Estimated by a model fitted to DFT

wurtzite AlN, Ta–Co defect pair (Ta_Al–Coᵢ); ML-HSE06; E_bind ((Ta_Al-Coᵢ) (q = 0) from Ta_Al (q = 0) + Coᵢ (q = 0), isolated defects minus complex): 1.19 eV